Formula & Symmetry & Functional & Result \\
\hline
Cu$_{2}$Co$_{2}$F$_{9}$ & P$\bar{4}$ & ML-r²SCAN+U and HSE06 & electronic part of the relative permittivity (ε$_{el}$) 2.78 \\
PdIrHfO$_{6}$ & I$\bar{4}$2d & ML-HSE06, on the structure from r²SCAN & electronic part of the relative permittivity (ε$_{el}$) 9.5 \\
NiCu$_{3}$Sb$_{2}$Xe$_{4}$F$_{28}$ & I222 & ML-r²SCAN+U & electronic part of the relative permittivity (ε$_{el}$) 2.43 \\
ZrBeBa$_{2}$S$_{5}$ & Pnma & ML-r²SCAN+rVV10 and PBEsol+U & electronic part of the relative permittivity (ε$_{el}$) 6.45 \\
SnAg$_{2}$Ti$_{2}$Li$_{2}$Ba$_{2}$S$_{9}$ & R$\bar{3}$m & ML-DFT-r2SCAN & electronic dielectric permittivity ε$_{el}$ (r2SCAN meta-GGA) 9.5 \\
V5Ni5S6O9 & C2 & ML-r²SCAN+U and HSE06 & electronic part of the relative permittivity (ε$_{el}$) 7.47 \\
BiCN$_{2}$F & P2$_{1}$/m & ML-DFT-r2SCAN & electronic part of the relative permittivity (ε$_{el}$) 5.05 \\
In$_{2}$PbK$_{2}$O$_{6}$ & C2/m & ML-DFT-r2SCAN & electronic part of the relative permittivity (ε$_{el}$) 3.58 \\
LiAgVO$_{4}$H & P2$_{1}$ & ML-DFT-HSE06 & electronic part of the relative permittivity (ε$_{el}$) 3.43 \\
Sn$_{3}$Ba$_{2}$O$_{8}$ & C2/m & ML-DFT-HSE06 & electronic part of the relative permittivity (ε$_{el}$) 3.35 \\
triclinic CsLaTl$_{4}$I$_{8}$ & P1 & ML-DFT-r2SCAN & electronic dielectric permittivity ε$_{el}$ (r2SCAN meta-GGA) 4.52 \\
Pr$_{3}$Si$_{2}$S$_{8}$Br & P2$_{1}$/c & ML-DFT-HSE06 & electronic part of the relative permittivity (ε$_{el}$) 5.41 \\
Ga$_{2}$BiSbO$_{8}$ & Cmmm & ML-r²SCANh & electronic part of the relative permittivity (ε$_{el}$) 4.60 \\
InKGeO$_{4}$ & P$\bar{3}$m1 & ML-DFT-HSE06 & electronic part of the relative permittivity (ε$_{el}$) 2.95 \\
CrTiF₆ (chromium titanium fluoride) & Fm-3m, no. 225 & ML-DFT-HSE06 & electronic part of the relative permittivity (ε$_{el}$) 2.35 \\
VCu$_{3}$SeS$_{3}$ & P2$_{1}$ & ML-DFT-r2SCAN & electronic part of the relative permittivity (ε$_{el}$) 8.02 \\
tetragonal Ag$_{2}$BeGeS$_{4}$ & I$\bar{4}$ & ML-DFT-r2SCAN & electronic dielectric permittivity ε$_{el}$ (r2SCAN meta-GGA) 6.44 \\
MnLiKSe$_{2}$ & I$\bar{4}$m2 & ML-DFT-HSE06 & electronic part of the relative permittivity (ε$_{el}$) 4.45 \\
Cd$_{8}$MgSe$_{2}$S$_{7}$ & P$\bar{6}$ & ML-DFT-r2SCAN & electronic dielectric permittivity ε$_{el}$ (r2SCAN meta-GGA) 5.45 \\
LaAg2BiO2Se2 & P4mm & ML-DFT-r2SCAN & electronic part of the relative permittivity (ε$_{el}$) 9.2 \\
PtSr$_{8}$Si$_{2}$O$_{14}$ & C2 & ML-DFT-HSE06 & electronic part of the relative permittivity (ε$_{el}$) 3.36 \\
MnBO$_{3}$ & P2$_{1}$/m & ML-r²SCAN+U and HSE06 & electronic part of the relative permittivity (ε$_{el}$) 4.03 \\
Ga$_{3}$LaCaO$_{7}$ & Cmm2 & ML-DFT-r2SCAN & electronic part of the relative permittivity (ε$_{el}$) 3.46 \\
NaNS$_{3}$·3H$_{2}$O & Cmcm & ML-DFT-HSE06 & electronic part of the relative permittivity (ε$_{el}$) 2.80 \\
TaNb2O6 & P21/c & ML-DFT-r2SCAN & electronic dielectric permittivity ε$_{el}$ (r2SCAN meta-GGA) 10.2 \\
sodium lanthanum sulfate (NaLa(SO$_{4}$)$_{2}$) & P$\bar{1}$ & ML-DFT-HSE06 & electronic part of the relative permittivity (ε$_{el}$) 2.66 \\
germanium(IV) sulfate (Ge(SO$_{4}$)$_{2}$) & P2$_{1}$2$_{1}$2 & ML-DFT-r2SCAN & electronic dielectric permittivity ε$_{el}$ (r2SCAN meta-GGA) 2.59 \\
MoP$_{2}$F$_{4}$ & P$\bar{1}$ & ML-r²SCAN+U+rVV10 and HSE06 & electronic part of the relative permittivity (ε$_{el}$) 3.86 \\
Al5B9N14 & P-43m & ML-DFT-r2SCAN & electronic dielectric permittivity ε$_{el}$ (r2SCAN meta-GGA) 4.47 \\
Mg4Ta6HgB2O23 & P-1 & ML-DFT-HSE06 & electronic part of the relative permittivity (ε$_{el}$) 4.05 \\
Al$_{2}$Mg$_{2}$Se$_{5}$ & P$\bar{3}$m1 & ML-DFT-r2SCAN & electronic dielectric permittivity ε$_{el}$ (r2SCAN meta-GGA) 5.38 \\
Ta$_{2}$Fe$_{3}$Te$_{8}$ & I4$_{1}$/a & ML-r²SCAN+U and HSE06 & electronic part of the relative permittivity (ε$_{el}$) 13.0 \\